ML estimates for known or invented materials (not first-principles results)

[ML-r²SCAN] Zn4SeO3 (space group P-43m): largest squared electromechanical coupling factor for thickness-shear vibration = 4.3 %